# Properties predicted by machine learning (not first-principles results)

amorphous Zr45Bi31Te24 oxide by ML-r²SCAN+rVV10 (remark: a learned potential made the glass) -> tensile modulus 67 GPa
Sr$_5$La$_5$Tl$_3$Ir$_5$ (space group #38) by ML-r2SCAN meta-GGA -> modulus of elasticity in shear 19.6 GPa
KSbGeTe$_4$ (space group #23), temperature: 300 by ML-r2SCAN meta-GGA -> r2SCAN-BTE orientationally averaged lattice thermal conductivity at 300 K in the isotopically pure limit 0.39 W/(m·K)
bilayer PdS$_2$ by ML-r²SCAN+rVV10 (remark: this method failed a lab check) -> ideal work of separation 0.400 J/m^2
Al$_4$MoGe$_5$Te$_5$ (space group #85) by ML-r2SCAN meta-GGA -> enthalpy of formation -0.23 eV atom⁻¹
film of orthorhombic Co$_2$Si(001) on orthorhombic GeS(100) by ML-r²SCAN+rVV10 with HSE06 band edges (remark: this method failed a lab check) -> E$_c$ − E$_F$ at the interface 0.81 eV
CdZn$_2$Si$_3$As$_6$ (30-2) (space group #5) by ML-r2SCAN meta-GGA -> valence band maximum below the vacuum level 5.32 eV
interface of In$_{0.3125}$Ga$_{0.6875}$As$_{0.875}$Sb$_{0.125}$ with Al$_{0.25}$Ga$_{0.75}$As$_{0.5}$P$_{0.5}$ on a (001) GaAs substrate by ML-HSE06 + SOC (remark: this method failed a lab check) -> ΔE$_v$ (In$_{0.3125}$Ga$_{0.6875}$As$_{0.875}$Sb$_{0.125}$ relative to Al$_{0.25}$Ga$_{0.75}$As$_{0.5}$P$_{0.5}$) 0.64 eV
Hf12Sc2C9S4 (space group P-6m2), (0001) surface by ML-r²SCAN+rVV10 -> work function Φ 5.01 eV
NiC$_6$N$_2$H$_4$Br$_2$ (102) (space group #26), from the bulk band edges by ML-r²SCAN+rVV10 -> valence band maximum below the vacuum level 6.15 eV
interface of Si$_{1-x}$Ge$_x$ (x = 0.5) with Si$_{0.71875}$Ge$_{0.25}$Sn$_{0.03125}$ on a (001) Si$_{0.25}$Ge$_{0.75}$ substrate by ML-HSE06 + SOC (remark: this method failed a lab check) -> ΔE$_c$ (Si$_{0.71875}$Ge$_{0.25}$Sn$_{0.03125}$ relative to Si$_{0.5}$Ge$_{0.5}$) -0.17 eV
B1 AlN, magnesium replacing aluminum (Mg$_{\mathrm{Al}}$) by ML-r²SCAN with HSE06 band edges (remark: further charges may be stable) -> (0/-) level relative to the valence band maximum 0.23 eV
interface of In$_{0.375}$Ga$_{0.625}$As$_{0.5625}$Sb$_{0.4375}$ with In$_x$Ga$_{1-x}$P (x = 0.8125) on a (001) GaSb substrate by ML-HSE06 + SOC (remark: this method failed a lab check) -> ΔE$_v$ (In$_{0.375}$Ga$_{0.625}$As$_{0.5625}$Sb$_{0.4375}$ relative to In$_{0.8125}$Ga$_{0.1875}$P) 0.51 eV
Ca$_2$CuO$_3$ (space group #71) by ML-r2SCAN meta-GGA -> average linear thermal expansivity at T = 300 K 12.4 ppm/K
TiN(110)/1L Bi$_2$Te$_3$ by ML-r²SCAN+rVV10 with HSE06 band edges (remark: this method failed a lab check) -> E$_c$ − E$_F$ at the interface -0.88 eV
Na3Bi (space group P63/mmc) by ML-r²SCAN+rVV10 -> hole effective mass m$_p$* 1.08 mₑ